About these data: all values are estimated by a machine-learned model of the named method and are neither calculated nor measured. Some random noise has been added.

For the Pt_i defect trapped by the dopant-decorated vacancy Se3V in Ge (germanium), the trapping energy (energy released when the neutral cluster binds one more neutral interstitial) expected from estimated DFT-HSE06 is about 2.0 eV.
Q: What is the estimated DFT-HSE06 binding energy (positive if they attract) (between neutral defects) for a vacant tungsten site complexed with tungsten-site hafnium in 2H-tungsten(IV) selenide? A: about 0.35 eV.
The estimated DFT-r2SCAN relaxed separation work for an interface holding 5.7e14 F atoms per square centimetre between Sr(111) and Al-terminated Ti2AlC(0001) (211 MAX structure) (remark: not checked against measurements) is 1.0 J m⁻².
When a vacancy whose nearest neighbours include two Zn and one Ge in diamond cubic Si is treated with estimated DFT-HSE06, the total binding energy (fully separated minus clustered, neutral charge states throughout) is about 4.2 eV.
The entry for the YGe/Si(110) heterointerface hosting interstitial Pd (remark: an idealized interface) records the estimated DFT-r2SCAN solute segregation energy (energy with the dopant at its preferred interface site less that with it in the semiconductor) as -2.8 eV.
Estimated work of separation after relaxation for Ag(111) on Pd2Si(11-21) (Fe2P structure) with a sheet density of 7.5e14 C atoms per cm² where the two meet (remark: this method has passed no lab check, and failed one on pairs that react) (estimated r2SCAN+rVV10): 1.66 J m⁻².
Estimated DFT-r2SCAN | a single Ni interstitial placed at the Er3Si5-on-Si(110) interface (remark: an idealized interface) | energy of segregation (dopant at the optimal interface site minus dopant in the semiconductor) | about -2.0 eV
Estimated DFT-r2SCAN | the Au interstitial at the Si(111) face beneath a layer of CrGe (remark: an idealized interface) | segregation energy (negative when the best interface site is more stable than a site inside the semiconductor) | -1.8 eV
Applied to an extra Cl atom between lattice sites at the AlO1.29N0.14/Si(100) interface (remark: an idealized interface; a learned potential made the glass), estimated DFT-r2SCAN gives the segregation energy (dopant energy at the best interface site minus that inside the semiconductor) as -2.48 eV.
The value we adopt for the estimated DFT-r2SCAN interfacial dopant segregation energy of a single P atom replacing Si at the interface between TiSe and Si(100) (remark: an idealized interface) is -1.6 eV.
[estimated DFT-HSE06] The binding energy (positive if they attract) (between neutral defects) for a vacancy of Ce next to interstitial Ta in ceria (CeO2) (Fm-3m) is 8.8 eV.
According to estimated DFT-HSE06, the Eb (isolated defects minus complex) for neutral defects for an interstitial Al atom paired with Au replacing Ge in zinc blende SiGe (compositionally ordered alloy) equals about 2.1 eV.
We report the estimated DFT-HSE06 pairing energy (energy released on pairing) for neutral pair from neutral constituents for interstitial Ru next to interstitial Ru in 2H-MoS2 (P63/mmc) as 1.12 eV.
Next is the Oᵢ–Znᵢ pair in zincblende ZnS, where estimated DFT-HSE06 puts the binding energy of the complex (neutral defects, energy released on pairing) at 3.19 eV.
Modelling an interface holding 0.92 ML of H between Y(0001) and Ta-terminated Ta2B(001) (CuAl2 structure) (remark: not checked against measurements) with estimated DFT-r2SCAN, one finds that the interfacial work of separation is 2.6 J m⁻².
The binding energy (positive if they attract) (between neutral defects) obtained with estimated DFT-HSE06 for the silver-hydrogen pair (Ag(Ge)–H(i)) in diamond-cubic germanium is 1.2 eV.
With the estimated DFT-r2SCAN functional, the segregation energy for a single S interstitial at the Si(110) face beneath a layer of IrSn2 (relaxed from COD 9009019) (remark: an idealized interface) works out to about -1.6 eV.
The estimated r2SCAN+rVV10 number for the relaxed film-substrate work of separation of the Ru(0001)/BiOCl(001) (matlockite structure) stack with H at a coverage of 0.21 ML between the layers (remark: this method failed a lab check: a work of adhesion's change between two substrates) is 0.5 J m⁻².
